ZnLi2GeO4 (space group Pc, #7) by ML-r²SCAN+rVV10 → mean electron mass 0.44 electron masses
Ga2BaO4 (space group C2, #5) by ML-r²SCAN+U → mean electron mass 0.38 electron masses
PtNiSrO6 (space group P312, #149) by ML-r2SCAN meta-GGA → mean electron mass 5.3 electron masses
Sr2MgO3F (space group P4/nmm) by ML-r²SCAN+U → mean electron mass 2.33 electron masses
Al3Li2AsS4 (space group I-4m2, #119) by ML-r2SCAN meta-GGA → mean electron mass 0.44 electron masses
K2CuSO4Br2 (space group P21, #4) by ML-r2SCAN meta-GGA → mean electron mass 15.7 electron masses
PdSnF6 (space group P-1, #2) by ML-r²SCAN+U → mean electron mass 5.9 electron masses
Zn2Bi4LiO4F9 (space group Cc, #9) by ML-r2SCAN meta-GGA → mean electron mass 0.82 electron masses